According to ML-DFT-HSE06, hexagonal Cd2Ni2WF12 [#176] has a predicted bandgap of 2.05 eV.
According to ML-DFT-HSE06, orthorhombic Ca7ScSi16Rh3Au7 [#74] has a predicted bandgap of 0.00 eV.
According to ML-DFT-HSE06, monoclinic Sc2MgS4 [#12] has a predicted bandgap of 2.39 eV.
At the ML-DFT-HSE06 level, rhombohedral Li2TcI6 [#148] shows a predicted bandgap of 1.78 eV.
At the ML-DFT-HSE06 level, triclinic Ni16ZrSi15O48 [#1] shows a predicted bandgap of 4.83 eV.
At the ML-DFT-HSE06 level, orthorhombic NiAs3Ir3Pd4Pt2 [#65] shows a predicted bandgap of 0.00 eV.
At the ML-DFT-HSE06 level, Ca2CuN [Cmcm] shows a predicted bandgap of 0.00 eV.
According to ML-DFT-HSE06, Ba2RuNbO6 [R-3] has a predicted bandgap of 1.14 eV.
At the ML-DFT-HSE06 level, As2(SO4)3 [R-3] shows a predicted bandgap of 6.00 eV.
According to ML-DFT-HSE06, triclinic ZrMoTeO8 [#1] has a predicted bandgap of 3.78 eV.
At the ML-DFT-HSE06 level, trigonal Hg3FeO2F6 [#156] shows a predicted bandgap of 0.66 eV.
According to ML-DFT-HSE06, InSi2As [P21] has a predicted bandgap of 1.14 eV.